A fitted model's guesses (not simulated directly)

At the ML-r²SCAN+rVV10 level, glassy Ga₂O₃-HfO₂-SnO₂ (molar ratio 39.9:39.2:21) (remark: a learned potential made the glass) shows a formation energy of -2.47 eV/atom.
At the ML-r²SCAN+rVV10 level, trigonal LiAl₆Si in P-3m1 shows a bulk modulus of 76 GPa.
At the ML-DFT (r2SCAN) level, Ta in Ni at 750 K shows a free energy of segregation to grain boundaries of -0.51 eV.
According to an ML model of the study of a defect (r²SCAN, against HSE06's band edges), a H interstitial (Hᵢ) in monoclinic MgMo₂O₇ in P2₁/c (remark: further charges may be stable) has a defect's formation energy in mid-gap, under the growth that favours it of 0.35 eV.
At the ML-r²SCAN+rVV10 level, F-43m GaP(111)B on P-1 CZrO4(101) [baddeleyite (-101)], fit 2 (remark: this method failed a lab check) shows a work of separation of 0.67 J/m².
According to ML-r²SCAN with HSE06 band edges, Al on the Mg site (Al_{Mg}) in tetragonal MgCdSi₂P₄ in I-4 (optimal growth conditions for forming the defect) (remark: further charges may be stable) has a formation energy with Fermi level in mid gap of -0.01 eV.
At the ML model of the study of adsorption in HSE06+D4 (starting from r²SCAN's structures) level, the (10-10) face of hexagonal Mn₆GeTe₂ in P-62m shows an adsorption energy of OH by HSE06+D4 of -0.88 eV.
According to ML-DFT (r2SCAN), the H-terminated diamond(111)–ZrNi₃ interface has an interface energy of 0.98 J/m².
According to ML-r²SCAN+rVV10, glassy Al₀.₈₅Ba₀.₁₅O₁.₁₁N₀.₂₁ (remark: a learned potential made the glass) has a Young's modulus of 120 GPa.
According to ML-r²SCAN on a learned potential's paths, Fe vacancy diffusion in cubic Fe₄C₃ in I-43d (ion charge: 3, path: the easiest) has a migration barrier of 1.46 eV.
At the ML model of a dielectric-dependent hybrid + SOC level, LaAl0.75Lu0.25O3/Sr0.5Pb0.5TiO3 on KTaO3(001) (remark: this method failed a lab check) shows an electron barrier from the first layer into the second of -2.64 eV.
According to ML-r²SCAN with HSE06 band edges, the Ge(100)–PdH interface (remark: this method failed a lab check) has an electron barrier of 0.59 eV.
According to an ML model of a dielectric-dependent hybrid + SOC, PbZr₀.₇₅Ti₀.₂₅O₃/K₀.₅Na₀.₅SbO₃, coherently strained to (001)-oriented SrTiO₃ (remark: this method failed a lab check) has an electron barrier from the first layer into the second of -2.34 eV.
According to ML-DFT (r2SCAN), hexagonal TaFeSn in P-62m has a shear modulus of 67 GPa.
According to ML-r²SCAN and r²SCAN+rVV10, tetragonal KAlS₂ in I4/mcm has an electronic permittivity of 3.79.
At the ML-DFT (PBEsol) level, orthorhombic BiCdO₂Br in Amm2 shows a static dielectric constant of 19.9.
At the ML-hybrid DFT (HSE06) level, tetragonal BaPr₂Te₂F₄ in I4/mmm (remark: 4f levels left out) shows an estimated band gap of 1.57 eV.
At the ML-r²SCAN+rVV10 level, glassy Te₆₂Sb₂₁Ba₁₇ (remark: a learned potential made the glass) shows a Young's modulus of 22.0 GPa.
At the ML-DFT (r2SCAN) level, CaGaGe in I41md shows an estimated band gap of 0.00 eV.
At the ML-DFT (r2SCAN) level, the (40-1) face of monoclinic Mg₅Zn₂O₇ in C2/m shows an ionization energy of 5.11 eV.
According to ML-DFT (r2SCAN), the (11-20) face of rhombohedral Mg₅Al₆O₁₄ in R3 has an ionization energy of 5.99 eV.
According to ML-DFT (r2SCAN), RhSn on ZnO(000-1) has an interface energy of 1.28 J/m².
At the ML-DFT (r2SCAN) level, orthorhombic K₂FeGeSi₂O₉ in Amm2 shows a mean lattice thermal conductivity with one isotope of each element at 300 K by the Boltzmann equation in r2SCAN of 1.83 W/(m K).
At the ML-HSE06 + SOC level, In₀.₃₇₅Al₀.₃₇₅Ga₀.₂₅As/Al₀.₇₅Ga₀.₂₅As₀.₅₆₂₅Sb₀.₄₃₇₅, coherently strained to (001)-oriented InP (remark: this method failed a lab check) shows a hole barrier from the first layer into the second of -0.20 eV.